{"compound": "cubic Ti3Zn4In2", "space_group": "Pm-3m, #221", "method": "ML-DFT (r2SCAN)", "elastic modulus (E) [GPa]": 158}
{"compound": "orthorhombic AuYSnS3", "space_group": "Pnma, #62", "method": "ML-DFT (r2SCAN)", "elastic modulus (E) [GPa]": 56}
{"compound": "Co2PaGa", "space_group": "Fm-3m", "method": "ML-DFT (r2SCAN)", "elastic modulus (E) [GPa]": 134}
{"compound": "orthorhombic TlTaTeO6", "space_group": "Imma, #74", "method": "ML-r2SCAN+rVV10", "elastic modulus (E) [GPa]": 225}
{"compound": "Ta3Nb3W4O24", "space_group": "Cmc21", "method": "ML-DFT (r2SCAN)", "elastic modulus (E) [GPa]": 203}
{"compound": "monoclinic Gd4IrOsO10", "space_group": "P21, #4", "method": "ML-DFT (r2SCAN)", "elastic modulus (E) [GPa]": 167}
{"compound": "trigonal Li4PtAg4Sn3", "space_group": "P3m1, #156", "method": "ML-DFT (r2SCAN)", "elastic modulus (E) [GPa]": 62}
{"compound": "cubic TaMnReNi", "space_group": "Fm-3m, #225", "method": "ML-DFT (r2SCAN)", "elastic modulus (E) [GPa]": 245}
{"compound": "Li5Zn2Ni3In5O15", "space_group": "Cm", "method": "ML-DFT (r2SCAN)", "elastic modulus (E) [GPa]": 166}
{"compound": "cubic Ru4AgP12", "space_group": "Im-3, #204", "method": "ML-r2SCAN+rVV10", "elastic modulus (E) [GPa]": 246}
{"compound": "Ni3Al2Si", "space_group": "P4/mmm", "method": "ML-DFT (PBEsol)", "elastic modulus (E) [GPa]": 197}
{"compound": "Ho2ScHfRe6Os2", "space_group": "P3m1", "method": "ML-DFT (PBEsol)", "elastic modulus (E) [GPa]": 188}
{"compound": "tetragonal Mn9AlGa7CoPt42", "space_group": "P4/mmm, #123", "method": "ML-DFT (r2SCAN)", "elastic modulus (E) [GPa]": 225}
{"compound": "triclinic ScMo3O8", "space_group": "P1, #1", "method": "ML-r2SCAN+U", "elastic modulus (E) [GPa]": 228}
{"compound": "triclinic MgTiAs2F12", "space_group": "P1, #1", "method": "ML-r2SCAN+rVV10", "elastic modulus (E) [GPa]": 27.8}
{"compound": "InRe4C14O14I3", "space_group": "P-1", "method": "ML-r2SCAN+rVV10", "elastic modulus (E) [GPa]": 16.6}
{"compound": "Pa3MgO6", "space_group": "P21/c", "method": "ML-r2SCAN+U", "elastic modulus (E) [GPa]": 184}
{"compound": "trigonal Co12Sc23Sb13", "space_group": "P3m1, #156", "method": "ML-DFT (r2SCAN)", "elastic modulus (E) [GPa]": 140}
{"compound": "hexagonal AcZn3N3", "space_group": "P63/mmc, #194", "method": "ML-DFT (r2SCAN)", "elastic modulus (E) [GPa]": 184}
{"compound": "rhombohedral RhCo3O8", "space_group": "R3m, #160", "method": "ML-DFT (r2SCAN)", "elastic modulus (E) [GPa]": 178}
{"compound": "tetragonal Cd4Ga2Te5", "space_group": "I41/amd, #141", "method": "ML-r2SCAN+rVV10", "elastic modulus (E) [GPa]": 40.6}
{"compound": "hexagonal Y10Mg6Zr2In3Pt3", "space_group": "P63/mmc, #194", "method": "ML-DFT (r2SCAN)", "elastic modulus (E) [GPa]": 83}
{"compound": "rhombohedral MgScHf2CSe3", "space_group": "R3m, #160", "method": "ML-DFT (r2SCAN)", "elastic modulus (E) [GPa]": 167}
{"compound": "tetragonal Ir2AuMg", "space_group": "P-42m, #111", "method": "ML-DFT (r2SCAN)", "elastic modulus (E) [GPa]": 202}